A fitted model's guesses for real and hypothetical materials (not calculations):

ML-r2SCAN predicts that Sc3Pb on amorphous HfO2 (remark: a learned potential made the glass) has a work of separation with slabs frozen at the interface geometry of 3.34 J m⁻².

ML-r2SCAN predicts that BaV on amorphous Al2O3 (remark: a learned potential made the glass) has a work of separation with slabs frozen at the interface geometry of 2.27 J m⁻².

ML-r2SCAN predicts that a film of Sb3Sr on a-HfO2 (remark: a learned potential made the glass) has a work of separation with slabs frozen at the interface geometry of 1.36 J m⁻².

ML-r2SCAN gives crystalline MoAlN2 on amorphous SiO2 (remark: a learned potential made the glass) a work of separation with slabs frozen at the interface geometry of 1.42 J m⁻².

ML-r2SCAN gives a film of W3Mo on a-ZrO2 (remark: a learned potential made the glass) a work of separation with slabs frozen at the interface geometry of 3.08 J m⁻².

ML-r2SCAN gives a film of crystalline ScZrN2 on a-Al2O3, with 4.5 O/nm² at the interface (remark: a learned potential made the glass) a work of separation with slabs frozen at the interface geometry of 4.58 J m⁻².

ML-r2SCAN predicts that OsNb on amorphous HfO2 with 7 O/nm² between them (remark: a learned potential made the glass) has a work of separation with slabs frozen at the interface geometry of 3.04 J m⁻².

ML-r2SCAN gives a film of CuTa on a-ZrO2 (remark: a learned potential made the glass) a work of separation with slabs frozen at the interface geometry of 2.15 J m⁻².

ML-r2SCAN predicts that a film of Zr3Ba on a-ZrO2 (remark: a learned potential made the glass) has a work of separation with slabs frozen at the interface geometry of 2.83 J m⁻².

ML-r2SCAN gives Ba3Au on amorphous ZrO2 (remark: a learned potential made the glass) a work of separation with slabs frozen at the interface geometry of 2.63 J m⁻².

ML-r2SCAN predicts that largely disordered HfSr on amorphous HfO2 (remark: a learned potential made the glass) has a work of separation with slabs frozen at the interface geometry of 3.42 J m⁻².

ML-r2SCAN gives a film of largely disordered LaTa on a-HfO2, with 4.5 O/nm² at the interface (remark: a learned potential made the glass) a work of separation with slabs frozen at the interface geometry of 3.48 J m⁻².